# Machine-learning estimates for known or invented materials (not simulated directly)

| Crystal | Theory | Remark | Threshold voltage shift [V] |
|---|---|---|---|
| stack with a mixed oxide of terbium (50%) and thulium (50%) between amorphous SiO₂ and amorphous HfO₂ | ML-r²SCAN | a learned potential made the glass; this method failed a lab check; the HfO2 is largely crystalline | -0.329 |